To the reader: each result here is what a machine-learned model estimates the named functional would give, not a calculation or measurement. Some random noise has been added.

The table lists the estimated r2SCAN meta-GGA relaxed film-substrate work of separation for Bi (0001) bonded to Ta-ended TaB2 (0001) with 0.86 ML of H in between (remark: not checked against measurements) as 1.3 J/m^2.
System: the indium–cobalt complex (In_Zr–Co_i) in ordered Hf0.5Zr0.5O2 (Pc, chemically ordered alloy); functional: estimated HSE06 hybrid DFT; binding energy E_b for neutral pair from neutral constituents (> 0 is attractive): 4.5 eV.
Applied to the Zn-Pt pair (Zn(i)–Pt(i)) in tetragonal SrTiO3, estimated HSE06 hybrid DFT gives the binding energy of the complex (neutral pair from neutral constituents, > 0 is attractive) as 0.97 eV.
The predicted binding energy (positive if they attract) (between neutral defects) for a vacancy of Ca next to Cl on F's site in CaF2 (Fm-3m), using estimated HSE06 hybrid DFT, is about 1.5 eV.
In estimated r2SCAN meta-GGA, the segregation energy associated with a single W interstitial at the interface of Mo3Si on SiGe (110) (remark: an idealized interface) is -2.28 eV.
The short answer is that the estimated HSE06 hybrid DFT E_bind for neutral pair from neutral constituents (isolated defects minus complex) for the H_{Si}-Mn_{i} complex in zinc-blende SiGe (ordered arrangement of the alloy atoms) is about 2.4 eV.
The estimated HSE06 hybrid DFT prediction for the association energy for neutral defects (> 0 is attractive) of Ca_Ge-Ca_Ge in zincblende Si0.5Ge0.5 (F-43m, an ordered alloy) is 1.94 eV.
With the estimated r2SCAN meta-GGA functional, the relaxed separation energy per unit area for the Ir (111)/quartz-structured GeO2 (0001) junction incorporating 6.0 atoms/nm² of S (remark: not checked against measurements) works out to 0.1 J/m^2.
What does estimated HSE06 hybrid DFT give for the E_b for neutral defects (energy released on pairing) of a tellurium atom occupying a sulfur lattice site complexed with an interstitial cobalt atom (Te_S–Co_i) in tungstenite (WS2) (P6_3/mmc)? 0.24 eV.
Entry for the complex formed by an Al interstitial defect and a Zr interstitial defect in zinc-blende ZnSe: estimated HSE06 hybrid DFT pair binding energy (> 0 is attractive) for neutral defects = 1.34 eV.
Density functional theory with estimated r2SCAN meta-GGA puts the segregation energy (final minus initial energy as the dopant leaves the semiconductor interior for the best interface site) for an extra Mo atom between lattice sites at the boundary between Si (001) and a film of ZrNi3 (relaxed from COD 1523228) (remark: an idealized interface) at -2.4 eV.
As for Zr at an interstitial site held at a single P4V defect in Ge (remark: all defects neutral), the stepwise interstitial binding energy with estimated HSE06 hybrid DFT comes out at 3.28 eV.
Our estimated r²SCAN+rVV10 estimate of the relaxed adhesion energy (work per area to split the interface, minimized over which surface keeps the impurity) for Pd (001) deposited over S at 0.64 monolayer coverage on rutile-structured TiO2 (110) (remark: this method failed a lab check: a work of adhesion's change between two substrates) is 0.62 J/m^2.
Applied to the Cu (001)/V-ended V2AlC (0001) interface after the addition of B at a coverage of 3/4 ML (remark: this method has passed no lab check, and failed one on pairs that react), estimated r²SCAN+rVV10 gives the relaxed work of separation (impurity left on the energetically preferred surface) as 3.5 J/m^2.
The interfacial work of separation (both surfaces relaxed, impurity retained by the one that binds it more strongly) obtained with estimated r2SCAN meta-GGA for an overlayer of TiAl (101) on Ti-ended Ti2SnC (0001) with 2.9 atoms of C per square nanometre at the buried interface (remark: not checked against measurements) is 4.1 J/m^2.
Going by estimated r²SCAN+rVV10, the relaxed separation work (lower of the values for leaving the impurity on the film or on the substrate) for a layer of Tl (0001) on a substrate of MoSi2 (101) with 5.3e14 O atoms per square centimetre sandwiched between them (remark: this method has passed no lab check, and failed one on pairs that react) should be 1.2 J/m^2.
Going by estimated r2SCAN meta-GGA, the interfacial segregation energy (energy at the preferred interface site, taking the semiconductor interior as zero) for the ErS/Si (111) interface with Ge occupying one Si site (remark: an idealized interface) should be about -0.06 eV.
